Estimated by a model fitted to DFT

We ran estimated r²SCAN on diffusion of interstitial Si in rutile TiO2 (P4_2/mnm, no. 136) (q = +2) and found that its migration barrier is 1.08 eV.
When vacancy-mediated W diffusion on the Ti sublattice in rock-salt TiC (Fm-3m, no. 225) is calculated with estimated r²SCAN, the migration barrier is 5.59 eV.
When diffusion of interstitial Cr in zinc-blende BN (F-43m, no. 216) (q = 0) is calculated with ML-estimated HSE, the migration barrier is 2.05 eV.
When S migration by the interstitial mechanism in SiC (F-43m) (3C, charge -2) is calculated with estimated r²SCAN, the migration barrier is 1.81 eV.
We ran estimated r²SCAN on vacancy-mediated Ga diffusion on the Al sublattice in zinc-blende AlAs (F-43m, no. 216) (q = -3) and found that its migration barrier is 1.96 eV.
When diffusion of interstitial Cr in rock-salt MgO (Fm-3m, no. 225) (q = 0) is calculated with ML-predicted HSE, the migration barrier is 0.74 eV.
We ran ML-HSE on diffusion of interstitial Ta in fluorite-type CaF2 (Fm-3m, no. 225) (q = +1) and found that its migration barrier is 1.56 eV.
When In migration by the interstitial mechanism in LiTaO3 (R3c) (rhombohedral, charge +1) is calculated with estimated r²SCAN, the migration barrier is 1.2 eV.
We ran ML-predicted HSE on diffusion of interstitial Sb in zinc-blende ZnSe (F-43m, no. 216) (q = 0) and found that its migration barrier is 0.66 eV.
When Fe migration by the interstitial mechanism in HfO2 (P21/c) (monoclinic, charge +2) is calculated with surrogate r²SCAN, the migration barrier is 3.39 eV.
When Al migration by the interstitial mechanism in ZrO2 (P21/c) (monoclinic, charge +3) is calculated with surrogate r²SCAN, the migration barrier is 2.25 eV.
When Be migration by the vacancy mechanism in ZnS (F-43m) (zinc-blende, on Zn's site, paired with a vacancy of Zn, charge -2) is calculated with surrogate HSE, the migration barrier is 1.61 eV.
When diffusion of interstitial Ta in corundum Al2O3 (R-3c, no. 167) (q = 0) is calculated with surrogate r²SCAN, the migration barrier is 2.11 eV.
We ran ML-estimated r²SCAN on Ti migration by the vacancy mechanism in Ge (Fd-3m) (diamond-cubic, on Ge's site, paired with a vacancy of Ge, charge +1) and found that its migration barrier is 1.43 eV.
When vacancy-mediated As diffusion on the Y sublattice in rhombohedral YOF (R-3m, no. 166) (q = -1) is calculated with ML-predicted r²SCAN, the migration barrier is 3.2 eV.
We ran estimated HSE on Ta migration by the interstitial mechanism in ZnTe (F-43m) (zinc-blende, charge +2) and found that its migration barrier is 1.68 eV.
When diffusion of interstitial Ru in bulk 2H-WSe2 (P6_3/mmc, no. 194) (q = +1) is calculated with ML-predicted r²SCAN, the migration barrier is 1.35 eV.
We ran estimated r²SCAN on diffusion of interstitial C in α-quartz SiO2 (P3_221, no. 154) (q = -2) and found that its migration barrier is 1.72 eV.
When Se migration by the vacancy mechanism in Sc2O3 (Ia-3) (bixbyite, on O's site, paired with a vacancy of O, charge +2) is calculated with surrogate r²SCAN, the migration barrier is 2.19 eV.
When diffusion of interstitial C in garnet Y3Al5O12 (Ia-3d, no. 230) (q = +4) is calculated with surrogate r²SCAN, the migration barrier is 1.64 eV.
We ran ML-r²SCAN on diffusion of interstitial Sn in orthorhombic Si2N2O (Cmc2_1, no. 36) (q = 0) and found that its migration barrier is 0.85 eV.
When Ta migration by the vacancy mechanism in GaAs (F-43m) (zinc-blende, on Ga's site, paired with a vacancy of Ga, charge -2) is calculated with ML-predicted r²SCAN, the migration barrier is 2.03 eV.
When diffusion of interstitial Fe in rhombohedral LaAlO3 (R-3c, no. 167) (q = 0) is calculated with ML-predicted r²SCAN, the migration barrier is 1.33 eV.